Estimates, from a fitted model

For each compound: ML-estimated fundamental gap [electronvolts]; ML-estimated enthalpy of formation from the elements [eV/atom]; ML-estimated melting point [K]
Sn<sub>0.1</sub>Ge<sub>0.9</sub>S (Pnma, orthorhombic): 1.51, -0.36, 847
TlAg3O2: 1.54, -0.32, 826
Pr<sub>2</sub>Na<sub>2</sub>GeS<sub>6</sub>: 2.94, -1.65, 1240
Au<sub>2</sub>Rh<sub>2</sub>Na<sub>2</sub>O<sub>7</sub> (P-31c, trigonal): 1.44, -0.90, 1204
InMg<sub>2</sub>YO<sub>6</sub>: 4.22, -2.84, 2114
Cu<sub>0.95</sub>Co<sub>0.05</sub>MnN<sub>2</sub>: 0.97, -0.06, 1287
SrGe<sub>0.7</sub>Si<sub>0.3</sub>OS<sub>2</sub>: 3.87, -1.91, 1327
K3NaVI3O12: 2.95, -1.37, 770